monoclinic C$_4$H$_4$CaO$_6$ (space group C2/c), P replacing Ca (PCa), in the growth that favours it most by ML-r2SCAN with HSE06 band edges (remark: further charges may be stable) -> formation energy with the Fermi level at midgap 3.4 eV
Lu2MnFeO6 (space group P21/c), Fe and Lu on each other's sites, charge: 0 by ML-DFT (r2SCAN) -> formation energy of a close antisite pair 1.7 eV
monoclinic Na$_2$TiTeSe$_2$ (space group C2/m), I replacing Te (ITe), in the growth that favours it most by ML-r2SCAN+rVV10 with HSE06 band edges (remark: further charges may be stable) -> formation energy with the Fermi level at midgap 0.3 eV
interface of GaP$_{0.5}$Sb$_{0.5}$ with AlP (substrate: GaAs$_{0.4375}$P$_{0.5625}$(001)) by ML-HSE06+SOC (remark: this method failed a lab check) -> valence-band edge of GaP$_{0.5}$Sb$_{0.5}$ above that of AlP 1.6 eV
monoclinic TiSnPb$_8$O$_{12}$ (space group P2$_1$/c) by ML-DFT (r2SCAN) -> average electron effective mass 0.6 m0
Hf$_{19.6}$Mg$_{8.4}$Ta$_7$O$_{65}$ glass by ML-r2SCAN with HSE06's shift (remark: a learned potential made the glass; this method failed a lab check) -> estimated optical band gap (Tauc) 5.1 eV
orthorhombic BaLaRu$_2$O$_6$ (space group Pmma), (011) slab by ML-DFT (r2SCAN) -> work function Φ 3.2 eV
orthorhombic CrGe$_5$WO$_{14}$ (space group Ama2) by ML-r2SCAN, quasi-harmonic to first order -> r²SCAN orientation-averaged coefficient of linear thermal expansion at 300 K 4 ×10⁻⁶ K⁻¹
MoIr on AlGaSb2(110) by ML-DFT (r2SCAN) -> areal energy density of the interface 0.8 J/m2
1L-GaTe contacted by NiSi$_2$(110) by ML-r2SCAN+rVV10 -> W$_{ad}$ (unrelaxed) 0.3 J/m2
trigonal Ac$_2$O$_2$Se (space group P$\bar{3}$m1), (20$\bar{2}$1) slab by ML-DFT (r2SCAN) -> IP 4.6 eV
orthorhombic SrYCuSe$_3$ (space group Cmcm), (011) slab by ML-DFT (r2SCAN) -> IP 5.0 eV
orthorhombic Fe$_5$Co$_3$ (space group Pmm2), (011) slab by ML-DFT (r2SCAN) -> surface energy 2.8 J/m2
triclinic ordered GeTe$_{0.875}$S$_{0.125}$ (space group P$\bar{1}$), neutral missing S atom (VS), S-rich by ML-r2SCAN+rVV10 -> E$_f$ 2.2 eV
K$_2$O(111)/Te$_2$O$_5$(10$\bar{1}$) interface, lattice match 2 by ML-r2SCAN+rVV10 with HSE06 band edges -> valence-band edge of K$_2$O above that of Te$_2$O$_5$ 1.8 eV
Sm3RhO6 (space group P-1) by ML-hybrid DFT (HSE06) -> ε(0) 15
orthorhombic Ca$_6$Bi$_2$S$_9$ (space group Cmcm), temperature: 300 by ML-DFT (r2SCAN) -> lattice contribution to the thermal conductivity at 300 K (directional average, single isotope per element, r2SCAN + BTE) 2.4 W/m-K
Y$_2$Si$_2$O$_7$(110)/Cd(0001) interface by ML-r2SCAN+rVV10 with HSE06 band edges -> barrier height Φ$_{Bn}$ 2.4 eV
orthorhombic KLaF$_4$ (space group Pnma), (001) slab, from the bulk band edges by ML-hybrid DFT (HSE06) -> IP 8.5 eV
orthorhombic KHgF$_3$ (space group Cmcm) by ML-r2SCAN+rVV10 -> average electron effective mass 0.6 m0
amorphous W40Si60 by ML-DFT (r2SCAN) (remark: a learned potential made the glass) -> ρ 10.5 g/cc
GaP(001) with an YIn$_3$ overlayer by ML-DFT (r2SCAN) -> areal energy density of the interface 0.3 J/m2
monoclinic Bi$_2$PdHfSe$_6$ (space group P2$_1$/c), at 300 K by ML-r2SCAN+rVV10 -> lattice thermal conductivity κ$_l$ in the absence of isotopic disorder 1.1 W/m-K
cubic KBaBiSnO$_6$ (space group F$\bar{4}$3m) by ML-DFT (r2SCAN) -> estimated energy band gap 0.0 eV